LaPSe3 (R-3), (0001) surface by ML-r2SCAN+rVV10 → ionization energy 6.19 eV
Ga2GeO5 (Imm2), (010) surface by ML-r²SCAN → ionization energy 7.89 eV